Estimated by a model fitted to DFT

We ran surrogate r²SCAN+rVV10 on TaN(101̄0) [P6̄2m] on top of Li₂PdO₂(011) [Immm] (remark: this method failed a lab check: work of separation) and found that its work of separation is 3.14 J/m2. When HfGe₂(010) [Cmcm] on top of LiGa(111) [Fd3̄m] is calculated with surrogate r²SCAN+rVV10, the work of separation is 1.46 J/m2. When HfIr₃(110) [Pm3̄m] on top of Nb₅B₆(010) [Cmmm] is calculated with surrogate r²SCAN+rVV10, the work of separation is 5.46 J/m2. We ran surrogate r²SCAN+rVV10 on Pd₃Te₂(010) [Cmcm] on top of SrSn(010) [Cmcm] and found that its work of separation is 1.57 J/m2. We ran surrogate r²SCAN+rVV10 on P6/mmm NbB2(10-11) on P6/mmm YbSi2(11-20) and found that its work of separation is 2.08 J/m2. We ran surrogate r²SCAN+rVV10 on F-43m TiCoSb(110) on Fm-3m BaS(100) and found that its work of separation is 0.82 J/m2. When V(100) [Im3̄m] on top of Nb₃B₂(100) [P4/mbm] is calculated with surrogate r²SCAN+rVV10, the work of separation is 5.13 J/m2. When PdCu₃(100) [Pm3̄m] on top of HfSi₂(001) [Cmcm] is calculated with surrogate r²SCAN+rVV10, the work of separation is 3.4 J/m2.